Surrogate-model predictions

Calculations on the Mn–Cl complex (Mn_i–Cl_O) in rutile GeO2 [P42/mnm] with ML-HSE yield a binding energy (positive if they attract) (Cl_O(+1) + Mn_i(+4) → Cl_O–Mn_i(+5)) of -1.54 eV.
With estimated HSE, we obtain for the Fe–Ga complex (Fe_i–Ga_N) in wurtzite GaN [P63mc] a binding energy (positive if they attract) (Fermi level at the valence band's top) of -1.78 eV.
With surrogate r²SCAN, we obtain for Hf hopping between interstitial positions in diamond-cubic Si (charge state +4) a migration barrier of 1.66 eV.
With estimated HSE, we obtain for the Li–Ag complex (Li_Ga–Ag_Ga) in monoclinic Ga2O3 a binding energy (positive if they attract) (between neutral defects) of 1.35 eV.
With estimated HSE, we obtain for the Se–B complex (Se_O–B_Si) in sinoite (N2OSi2) a binding energy (positive if they attract) (B_Si(+1) + Se_O(+2) → B_Si–Se_O(+3)) of 2.98 eV.
Calculations on the Fe–vacancy complex (Fe_i–V_Si) in alpha-quartz O2Si [P3221] with surrogate HSE yield a binding energy (positive if they attract) (v_Si(-3) + Fe_i(0) → v_Si–Fe_i(-3)) of 3.94 eV.
With ML-predicted HSE, we obtain for the Lu–Lu complex (Lu_Zr–Lu_Zr) in HfO4Zr [Pc] (an ordered alloy) a binding energy (positive if they attract) (Lu_Zr(0) + Lu_Zr(0) → Lu_Zr–Lu_Zr(0)) of 0.82 eV.
Calculations on Bi on Ge's site next to interstitial O in diamond-cubic Ge [Fd-3m] with ML-HSE yield a binding energy (positive if they attract) (between neutral defects) of 0.01 eV.